Task: estimate the ML-r²SCAN result for trigonal Sr2MoO5 [P-3] (at T = 300 K).
Answer: median group velocity of heat-carrying phonons 2.51 km/s

Q: What does ML-r²SCAN give for monoclinic CaAl2GeO6 [C2/c] (at T = 300 K)?
A: The median group velocity of heat-carrying phonons is 3.27 km/s.